Predictions of a model fitted to DFT for materials that may not exist (not simulated directly)

ScSbS (P4/nmm, #129) was studied in ML-r2SCAN+rVV10, where its lowest plasmon equals 17.6 eV. Within ML-r2SCAN, NbAl$_{4}$Ga (F$\bar{4}$3m, #216) is found to have a lowest plasmon of 16.7 eV. Within ML-r2SCAN, LaPd$_{6}$Zn$_{12}$ (R$\bar{3}$m, #166) is found to have a lowest plasmon of 11.8 eV. Within ML-r2SCAN, Ca$_{3}$Ir$_{4}$In$_{7}$ (C2/m, #12) is found to have a lowest plasmon of 12.5 eV.